These calculated values have been blurred a little, so none is exact

approximate HSE06 gives the +1 state of the interstitial Ga atom in La2O3 (P-3m1) (hexagonal) an energy barrier for diffusion (excluding formation) (within the (0 0 1) plane) of 1.83 eV.
approximate r2SCAN gives mobile interstitial F in the -1 charge state in WS2 (bulk 2H) (remark: r2SCAN's barrier changed by -0.12 eV from the smaller supercell to the larger, so it may not be converged in the cell's size) a migration barrier (within the (0 0 1) plane) of 1.41 eV.
approximate HSE06 predicts that interstitial Ni, q = 0 in HfO2 (polar orthorhombic) has a hopping barrier for long-range diffusion (along [0 0 1]) of 1.29 eV.
approximate r2SCAN gives Sn atom at an interstitial site in the +4 charge state in SrTiO3 (tetragonal) a migration energy (in all three dimensions) of 1.7 eV.
approximate r2SCAN gives Cl on the O site paired with a O vacancy carrying total charge +1 in SnO2 (P42/mnm) (rutile) (remark: The lowest form has the vacancy as far from the guest as the definition allows, so they may repel, and be kept together only by the definition) a long-range migration barrier (along [0 0 1]) of 3.62 eV.
approximate r2SCAN gives vacancy-assisted C on N sites (with V_N) carrying total charge 0 in wurtzite AlN a kinetic barrier to long-range diffusion (within the (0 0 1) plane) of 5.12 eV.
approximate HSE06 predicts that Zn on the Ga site paired with a Ga vacancy in the -4 charge state in zinc-blende GaSb (remark: The guest and the vacancy have formal charges of one sign, so they may repel, and be kept together only by the definition) has a migration barrier (in all three dimensions) of 2.34 eV.
approximate r2SCAN gives F substituting O and migrating via a O vacancy carrying total charge +3 in rutile TiO2 (remark: The guest and the vacancy have formal charges of one sign, so they may repel, and be kept together only by the definition) a rate-limiting migration barrier (in all three dimensions) of 1.3 eV.
approximate r2SCAN predicts that interstitial As atoms in the -1 charge state in litharge-type SnO has a migration barrier (within the (0 0 1) plane) of 0.7 eV.
approximate r2SCAN predicts that Ge_Si with a neighbouring V_Si in CoSi2 (fluorite-type) has a kinetic barrier to long-range diffusion (in all three dimensions) of 2.33 eV.
approximate HSE06 predicts that Zr interstitial with charge +2 in GaAs (F-43m) (zinc-blende, unpaired electrons: 2) (remark: The search reached its limit of time before it had tried every likely hop, so a lower path is likelier than usual; If the spin changes on the way, to 0 unpaired electrons, the barrier in r2SCAN could be as low as 1.20 eV; If the spin changes on the way, to 0 unpaired electrons, the barrier in HSE06 could be as low as 1.32 eV) has a migration enthalpy (in all three dimensions) of 1.95 eV.
approximate r2SCAN gives F substituting O and migrating via a O vacancy carrying total charge +1 in Y2O3 (Ia-3) (bixbyite) a hopping barrier for long-range diffusion (in all three dimensions) of 1.86 eV.